This document contains no calculations or measurements, only machine-learned estimates of what each named method would give. Some random noise has been added.

Result for substitutional N in the interfacial region of GdSi$_2$/Si (110) (remark: an idealized interface), ML-r²SCAN level, segregation energy (dopant energy at the best interface site minus that inside the semiconductor): -3.9 eV.
Note that the ML-r²SCAN relaxed separation work for Sb (0001) on W$_2$C (111) with Ti at 1.60 monolayer coverage between them (remark: not checked against measurements) is about 2.7 J m⁻².
The ML-r²SCAN value of the segregation energy (final minus initial energy as the dopant leaves the semiconductor interior for the best interface site) for interstitial Ni at the Si (111) face beneath a layer of TiOs (relaxed from COD 1537945) (remark: an idealized interface) is -1.7 eV.
For the Al$_3$Sc (111)/C54-structured TiSi$_2$ (111) junction incorporating H at 0.30 monolayer coverage (remark: this method has passed no lab check, and failed one on pairs that react), ML-r²SCAN+rVV10 gives the relaxed film-substrate work of separation as 1.57 J m⁻².
Property: segregation energy per atom (most stable interface position minus a position inside the semiconductor); system: an interstitial Hf atom where TiNi$_2$Ga meets Si (001) (remark: an idealized interface); ML-r²SCAN value: -2.32 eV.
We consider the Ru (0001)-on-MgGa$_2$O$_4$ (001) interface carrying 9.4 Cr atoms per square nanometre (remark: not checked against measurements), for which the ML-r²SCAN relaxed separation energy per unit area is 1.83 J m⁻².
For a system consisting of the In (101)/Ta-ended Ta$_2$N (0001) boundary decorated with 2.5 atoms/nm² of O (remark: not checked against measurements), the ML-r²SCAN relaxed work of separation (impurity left on the energetically preferred surface) is about 1.7 J m⁻².
When a V_Ga-Cl_i pair in CuAu-I ordered In0.5Ga0.5As (ordered alloy phase) is treated with ML-HSE, the complex binding energy (positive = bound) for neutral defects is about 1.88 eV.
The association energy (neutral pair from neutral constituents, positive means attraction) for Cu on Si's site next to In on Si's site in diamond cubic Si (Fd-3m), according to ML-HSE, is 0.9 eV.
When interstitial Au next to interstitial Cr in wurtzite BeO (P63mc) is treated with ML-HSE, the pairing energy for neutral defects (> 0 is attractive) is 2.9 eV.
With exchange and correlation described by ML-r²SCAN, the segregation energy per dopant atom for substitutional S at the interface between ZrVSi (relaxed from COD 9008332) and SiGe (110) (remark: an idealized interface) is about -3.2 eV.
For the E$_{bind}$ (isolated defects minus complex) for neutral pair from neutral constituents for the (V$_\text{Ga}$ + Pd$_\text{i}$) complex in 3C-gallium monophosphide, the ML-HSE value is 4.2 eV.
The short answer is that the ML-HSE binding energy of the complex (energy cost of separating the pair) for neutral pair from neutral constituents for a complex of a Ti substitutional and an interstitial Co atom (Ti$_\text{Si}$–Co$_\text{i}$) in Si (silicon) is 0.7 eV.
[ML-HSE] The attachment energy (one extra neutral interstitial joining a neutral cluster, positive if bound) for the Mn_i defect trapped by the vacancy-dopant cluster B4V in diamond cubic Si (Fd-3m) is about 2.2 eV.
Entry for a vacancy–Y defect pair (VSi–YSi) in zinc-blende SiGe (F-43m, #216, chemically ordered alloy): ML-HSE binding energy (neutral pair from neutral constituents, positive if bound) = about 3.02 eV.
ML-r²SCAN interfacial segregation energy (energy at the preferred interface site, taking the semiconductor interior as zero) for an interstitial H atom sitting between the Na film and the SiGe (001) surface (remark: an idealized interface): -1.20 eV.
Checked the ML-r²SCAN+rVV10 work of separation (relaxed, with the impurity staying on whichever surface gives the lower energy) for RuAl (110) on NaCl (110) with 9.1 N atoms per square nanometre between them (remark: this method failed a lab check: a work of adhesion's change between two substrates) and got 0.4 J m⁻².
